Estimates, from a fitted model

For each compound: ML-estimated work function Φ [electron-volts]; ML-estimated total thermal conductivity [W/(m K)]; ML-estimated Young's modulus [gigapascals]; ML-estimated mean atomic volume [Å³]
CoCON [R3m]: 5.20, 8.2, 110, 11.3
holmium(III) selenide (Ho$_{2}$Se$_{3}$): 4.43, 1.98, 73, 27
Cu$_{5}$Ga$_{2}$ intermetallic: 4.62, 97, 140, 12.7
GeMgS$_{2}$: 5.05, 2.54, 77, 19.8
trigonal Mg$_{5}$Se$_{6}$ (magnesium selenide) [P$\bar{3}$1c]: 4.98, 2.39, 72, 22
K$_{4}$Bi$_{9}$ intermetallic: 3.21, 17.5, 26, 36
tetragonal BaY$_{2}$Se$_{4}$ (barium yttrium selenide) [I$\bar{4}$2d]: 3.93, 1.33, 71, 28
CGeH$_{6}$NI$_{3}$: 4.76, 1.11, 14, 19.2